Estimates for ideal, clean interfaces

{"compound": "Zr(10-10) (P6_3/mmc) with an Os(0001) (P6_3/mmc) overlayer", "method": "ML-predicted r²SCAN+rVV10", "work of interfacial separation [J/m²]": 5.19}
{"compound": "YB2(10-11) (P6/mmm) with a Nb4N5(001) (I4/m) overlayer", "method": "ML-predicted r²SCAN+rVV10", "work of interfacial separation [J/m²]": 2.6}
{"compound": "I4/mmm ZrH2(101) on P63mc ZnO(11-20)", "method": "ML-predicted r²SCAN+rVV10", "remark": "this method failed a lab check: work of separation", "work of interfacial separation [J/m²]": 1.66}
{"compound": "LiAlSi(110) (F-43m) with a LaTe(100) (Fm-3m) overlayer", "method": "ML-predicted r²SCAN+rVV10", "remark": "this method failed a lab check: work of separation", "work of interfacial separation [J/m²]": 0.85}
{"compound": "In(001) (I4/mmm) with a Ti3O(0001) (P-31c) overlayer", "method": "ML-predicted r²SCAN+rVV10", "work of interfacial separation [J/m²]": 2.74}
{"compound": "YPt2(100) (Fd-3m) with a PtIn2(111) (Fm-3m) overlayer", "method": "ML-predicted r²SCAN+rVV10", "work of interfacial separation [J/m²]": 2.45}
{"compound": "TaSi2(0001) (P6_422) with a TiAl(001) (P4/mmm) overlayer", "method": "ML-predicted r²SCAN+rVV10", "work of interfacial separation [J/m²]": 4.89}
{"compound": "ZnS(110) (F-43m) with a TaIr3(110) (Pm-3m) overlayer", "method": "ML-predicted r²SCAN+rVV10", "remark": "this method failed a lab check: work of separation", "work of interfacial separation [J/m²]": 2.47}
{"compound": "Zr3GeO8(101) (I-42m) with a V2GaC(0001) (P6_3/mmc) overlayer", "method": "ML-predicted r²SCAN+rVV10", "remark": "this method failed a lab check: work of separation", "work of interfacial separation [J/m²]": 2.9}
{"compound": "SrZrO3(110) (Pm-3m) with a Na2Te(110) (Fm-3m) overlayer", "method": "ML-predicted r²SCAN+rVV10", "work of interfacial separation [J/m²]": 0.92}
{"compound": "CoAl(110) (Pm-3m) with a WN(0001) (P-6m2) overlayer", "method": "ML-predicted r²SCAN+rVV10", "work of interfacial separation [J/m²]": 5.52}
{"compound": "PbI2(0001) (P6_3mc) with a RuO2(101) (P4_2/mnm) overlayer", "method": "ML-predicted r²SCAN+rVV10", "remark": "this method failed a lab check: work of separation", "work of interfacial separation [J/m²]": 0.27}
{"compound": "LaH2(111) (Fm-3m) with a NiAs(10-11) (P6_3/mmc) overlayer", "method": "ML-predicted r²SCAN+rVV10", "work of interfacial separation [J/m²]": 2.28}
{"compound": "Nd2O3(0001) (P-3m1) with an Y2BiO2(001) (I4/mmm) overlayer", "method": "ML-predicted r²SCAN+rVV10", "remark": "this method failed a lab check: work of separation", "work of interfacial separation [J/m²]": 1.43}
{"compound": "I4/m Nb5Se4(100) on Fm-3m Pb(100)", "method": "ML-predicted r²SCAN+rVV10", "work of interfacial separation [J/m²]": 0.36}
{"compound": "LaZn(110) (Pm-3m) with a ZrRh3(100) (Pm-3m) overlayer", "method": "ML-predicted r²SCAN+rVV10", "work of interfacial separation [J/m²]": 3.94}